Estimates for ideal, clean interfaces

lanthanum monotelluride (100) grown on tellurium dioxide (101) by ML-r²SCAN+rVV10 (remark: this method failed a lab check: work of separation) -> W<sub>sep</sub> 2.42 J m-2
hafnium germanate (112) covered by ruthenium aluminide (110) by ML-r²SCAN+rVV10 (remark: this method failed a lab check: a work of adhesion's change between two substrates) -> W<sub>sep</sub> 2.23 J m-2
magnesium fluoride (101) covered by iridium(001) by ML-r²SCAN+rVV10 (remark: this method failed a lab check: a work of adhesion's change between two substrates) -> W<sub>sep</sub> 0.74 J m-2
Cmcm FeAl6(111) on Im-3m Li(100) by ML-r²SCAN+rVV10 -> W<sub>sep</sub> 1.72 J m-2